# ML estimates for possibly hypothetical materials (not first-principles results)

With ML-HSE06 + spin-orbit coupling, we obtain for the In0.1875Al0.8125As0.875Sb0.125–In0.4375Al0.5625Sb heterointerface, pseudomorphic on AlSb(001) a predicted Eg(second layer) of 1.12 eV.
Calculations on the cadmium sulfide–Zn0.625Mg0.375Se heterointerface, pseudomorphic on InP(110) with ML-HSE06 + spin-orbit coupling yield a predicted Eg(second layer) of 2.37 eV.
Calculations on the InAs0.1875P0.8125–In0.0625Ga0.9375As0.3125Sb0.6875 heterointerface, pseudomorphic on InP(001) with ML-HSE06 + spin-orbit coupling yield a predicted Eg(second layer) of 0.573 eV.
Calculations on Al0.625Ga0.375As/GaP on Al0.5625Ga0.4375P(001) with ML-HSE06 + spin-orbit coupling yield a predicted Eg(second layer) of 2.18 eV.
With ML-HSE06 + spin-orbit coupling, we obtain for the GaAs0.5625Sb0.4375–AlAs0.6875Sb0.3125 heterointerface, pseudomorphic on Al0.8125Ga0.1875Sb(001) a predicted Eg(second layer) of 1.01 eV.
With ML-HSE06 + spin-orbit coupling, we obtain for Si0.78125Ge0.21875/Al0.375Ga0.625As on Ge(110) a predicted Eg(second layer) of 1.75 eV.
With ML-HSE06 + spin-orbit coupling, we obtain for the In0.5Ga0.5P–aluminum phosphide heterointerface, pseudomorphic on GaAs(110) a predicted Eg(second layer) of 2.03 eV.
With ML-HSE06 + spin-orbit coupling, we obtain for the gallium antimonide–Hg0.4375Zn0.5625S0.4375Se0.5625 heterointerface, pseudomorphic on InAs(001) a predicted Eg(second layer) of 0.74 eV.
With ML-HSE06 + spin-orbit coupling, we obtain for the In0.8125Al0.1875As0.5P0.5–In0.75Ga0.25As heterointerface, pseudomorphic on GaAs(001) a predicted Eg(second layer) of 0.490 eV.
Calculations on CdS0.375Se0.5625Te0.0625/Hg0.1875Zn0.125Cd0.25Mg0.4375S0.75Se0.25 on ZnTe(001) with ML-HSE06 + spin-orbit coupling yield a predicted Eg(second layer) of 2.05 eV.
With ML-HSE06 + spin-orbit coupling, we obtain for Al0.8125Ga0.1875As/GaAs on GaAs0.1875P0.8125(001) a predicted Eg(second layer) of 1.43 eV.
With ML-HSE06 + spin-orbit coupling, we obtain for the Al0.8125Ga0.1875Sb–gallium antimonide heterointerface, pseudomorphic on InAs(001) a predicted Eg(second layer) of 0.605 eV.
With ML-HSE06 + spin-orbit coupling, we obtain for the In0.1875Ga0.8125As–In0.25Ga0.75As0.3125P0.6875 heterointerface, pseudomorphic on Al0.4375Ga0.5625P(001) a predicted Eg(second layer) of 1.76 eV.
Calculations on the GaAs0.8125Sb0.1875–In0.625Ga0.375As heterointerface, pseudomorphic on GaAs(110) with ML-HSE06 + spin-orbit coupling yield a predicted Eg(second layer) of 0.605 eV.
With ML-HSE06 + spin-orbit coupling, we obtain for In0.3125Al0.4375Ga0.25As/ZnS0.6875Se0.0625Te0.25 on GaAs(110) a predicted Eg(second layer) of 2.10 eV.
Calculations on GaSb/In0.625Ga0.375As on InP(001) with ML-HSE06 + spin-orbit coupling yield a predicted Eg(second layer) of 0.521 eV.